Surrogate-model predictions

## zinc-blende InP (F-43m), C on P's site next to Ti on In's site
ML-estimated DFT-HSE06 results
binding energy (positive if they attract) (between neutral defects): 1.44 eV

## HZO (No. 7), Ti replacing Zr neighboring F in an interstitial position, ordered alloy phase
surrogate DFT-HSE06 results
binding energy (positive if they attract) (Ti_Zr(0) + F_i(-1) → Ti_Zr–F_i(-1)): 0.21 eV

## diamond cubic Si (Fd-3m), interstitial Cu next to interstitial Li
estimated DFT-HSE06 results
binding energy (positive if they attract) (Fermi level at mid-gap): -0.23 eV

## fluorite calcium fluoride, Mo replacing Ca neighboring Na in an interstitial position
surrogate DFT-HSE06 results
binding energy (positive if they attract) (Mo_Ca(-2) + Na_i(0) → Mo_Ca–Na_i(-2)): 1.97 eV

## zinc-blende gallium arsenide (No. 216), Ag replacing Ga neighboring N replacing As
surrogate DFT-HSE06 results
binding energy (positive if they attract) (Ag_Ga(0) + N_As(0) → Ag_Ga–N_As(0)): 0.47 eV

## 2H-tungsten disulfide, As replacing W neighboring Ti replacing W
ML-estimated DFT-HSE06 results
binding energy (positive if they attract) (As_W(0) + Ti_W(-1) → As_W–Ti_W(-1)): 0.2 eV

## monoclinic gallium oxide, P replacing O neighboring Sc replacing Ga
ML-estimated DFT-HSE06 results
binding energy (positive if they attract) (P_O(-1) + Sc_Ga(0) → P_O–Sc_Ga(-1)): -0.38 eV

## rutile SnO2 (P42/mnm), Re on Sn's site next to a vacancy of Sn
surrogate DFT-HSE06 results
binding energy (positive if they attract) (between neutral defects): 5.03 eV

## IGZO (No. 10), Si replacing In neighboring a Ga vacancy, ordered alloy phase
ML-DFT-HSE06 results
binding energy (positive if they attract) (between neutral defects): 1.91 eV

## monoclinic hafnium oxide, Cu replacing Hf neighboring Co in an interstitial position
ML-DFT-HSE06 results
binding energy (positive if they attract) (Cu_Hf(-2) + Co_i(+1) → Cu_Hf–Co_i(-1)): 2.32 eV

## 3C-SiC (F-43m), Y on C's site next to interstitial O
ML-estimated DFT-HSE06 results
binding energy (positive if they attract) (Y_C(+1) + O_i(0) → Y_C–O_i(+1)): 1.54 eV

## bixbyite yttrium oxide, Mn replacing Y neighboring S replacing O
surrogate DFT-HSE06 results
binding energy (positive if they attract) (Mn_Y(+2) + S_O(+2) → Mn_Y–S_O(+4)): 1.3 eV

## wurtzite beryllium oxide (No. 186), Cl replacing O neighboring Nb replacing Be
ML-DFT-HSE06 results
binding energy (positive if they attract) (Cl_O(+1) + Nb_Be(-1) → Cl_O–Nb_Be(0)): 2.05 eV

## CuAu-I ordered GaInAs$_2$, N replacing As neighboring Cu in an interstitial position, ordered alloy phase
ML-predicted DFT-HSE06 results
binding energy (positive if they attract) (N_As(0) + Cu_i(+1) → N_As–Cu_i(+1)): 0.12 eV

## romarchite (tin monoxide), W replacing Sn neighboring an O vacancy
estimated DFT-HSE06 results
binding energy (positive if they attract) (Fermi level at the valence band's top): -0.3 eV

## monoclinic zirconia, Ta replacing Zr neighboring Na in an interstitial position
estimated DFT-HSE06 results
binding energy (positive if they attract) (Ta_Zr(0) + Na_i(-1) → Ta_Zr–Na_i(-1)): 0.32 eV

## zinc-blende SiGe, P replacing Si neighboring Cu in an interstitial position, ordered alloy phase
ML-DFT-HSE06 results
binding energy (positive if they attract) (between neutral defects): 0.76 eV

## c-indium oxide, Al replacing In neighboring Fe replacing In
ML-estimated DFT-HSE06 results
binding energy (positive if they attract) (Fermi level at the host's own trapped hole's level): -0.02 eV

## alpha-alumina, Hf replacing Al neighboring Cu in an interstitial position
estimated DFT-HSE06 results
binding energy (positive if they attract) (between neutral defects): 2.36 eV

## wurtzite aluminum nitride, Ca replacing Al neighboring the N self-interstitial
ML-predicted DFT-HSE06 results
binding energy (positive if they attract) (Ca_Al(0) + N_i(+2) → Ca_Al–N_i(+2)): 1.77 eV

## hafnon (hafnium silicate), Ni replacing Si neighboring K in an interstitial position
ML-predicted DFT-HSE06 results
binding energy (positive if they attract) (Ni_Si(-1) + K_i(+1) → Ni_Si–K_i(0)): 0.95 eV

## α-quartz silica, Fe replacing Si neighboring Se replacing O
ML-estimated DFT-HSE06 results
binding energy (positive if they attract) (Fermi level at the valence band's top): 2.24 eV

## C (Fd-3m), Cl on C's site next to interstitial Fe
ML-DFT-HSE06 results
binding energy (positive if they attract) (Cl_C(+1) + Fe_i(+1) → Cl_C–Fe_i(+2)): 0.71 eV

## wurtzite ZnO (P63mc), Re on Zn's site next to interstitial Cu
surrogate DFT-HSE06 results
binding energy (positive if they attract) (Re_Zn(+1) + Cu_i(+1) → Re_Zn–Cu_i(+2)): -0.24 eV